Surrogate-model predictions

cubic cobalt disilicide (110)/trigonal Sb2Te(0001); ML-estimated r²SCAN+rVV10; work of separation (WoS): 1.2 J/m^2
tetragonal niobium arsenide (101)/hexagonal nickel arsenide (10-11); ML-estimated r²SCAN+rVV10; work of separation (WoS): 3 J/m^2
Fd-3m HfW2(100) on Pm-3m NdCd(100); ML-estimated r²SCAN+rVV10; work of separation (WoS): 3.9 J/m^2
R-3c TeO3(10-11) on P3121 BeF2(10-10); ML-estimated r²SCAN+rVV10; work of separation (WoS): 1.3 J/m^2